Estimates for ideal, clean interfaces

formula, functional, remark, interfacial work of separation [J m-2]
cubic YB12(100)/rhombohedral LaCuO3(11-20) interface, ML-estimated r2SCAN+rVV10, -, 3.19
P63/mmc WSe2(0001) on F-43m GaAs(100), ML-estimated r2SCAN+rVV10, -, 0.34
Pm-3m ThTe(110) on P63/mmc AgCoO2(0001), ML-estimated r2SCAN+rVV10, this method failed a lab check: work of separation, 1.69
tetragonal NbP(101)/tetragonal PdHg(101) interface, ML-estimated r2SCAN+rVV10, -, 2.31
P63/mmc Re(0001) on P63/mmc MnAs(10-10), ML-estimated r2SCAN+rVV10, -, 2.71
Os(0001) on YB6(111) (calcium hexaboride structure), ML-estimated r2SCAN+rVV10, "this method has passed no lab check, and failed one on pairs that react", 3.5
I4/mmm In(001) on R-3m Y2C(10-14), ML-estimated r2SCAN+rVV10, -, 1.81
trigonal Ge2Sb2Te5(0001)/tetragonal Cs2HgO2(001) interface, ML-estimated r2SCAN+rVV10, -, 0.21